{"compound": "amorphous (HfO2)0.59(TiO2)0.41", "method": "ML-r2SCAN+rVV10", "remark": "a learned potential made the glass", "mass density (ρ) [g/cm3]": 7.35}